Crystal, Space group, Theory, Plasmonic figure of merit −ε′/ε″ at 633 nm
SrScCuIn, P2/c, ML-r2SCAN, 0.17
Au5Ga2Sn2, "P-1, #2", ML-r2SCAN, 0.82
Be10Al3In3Cu2, "Pm, #6", ML-r2SCAN, 0.58
Sr3In3Zn8, "Immm, #71", ML-r2SCAN, 0.69
La2IrYTi, "P4/nmm, #129", ML-r2SCAN, 0.25
La2Ge5Al3, "Ibam, #72", ML-r2SCAN, 0.15
LaPtZn2, "P-6m2, #187", ML-r2SCAN, 0.36
ZrCaMg2, P4/mmm, ML-r2SCAN, 0.26
Rh3Te2, "Pmma, #51", ML-r2SCAN, 0.06
Lu4Sb3Ir3Pd8, "Pmm2, #25", ML-r2SCAN, 0.05
Sr3OIn12, "P4/mmm, #123", ML-r2SCAN, 1.25
In14GaBi2Pd2, "P63/mmc, #194", ML-r²SCAN+rVV10, 1.18